Ag₃PO₄ (space group P4̄3n), V_Ag migration, ion charge: 1, path: the easiest / ML-r2SCAN on a learned potential's paths / migration barrier: 0.03 eV
Ti₅Si₂Bi₂ (space group Cmce) / ML-DFT-r2SCAN / enthalpy of formation: -0.55 eV per atom
Sr₅CaBi₄ (space group C2/m) / ML-r2SCAN+rVV10 / bulk elastic modulus: 27.6 GPa
TlAg₁₂Te₄H₃Se₁₅ (space group P1) / ML-r2SCAN+rVV10 / electron effective mass: 0.62 m0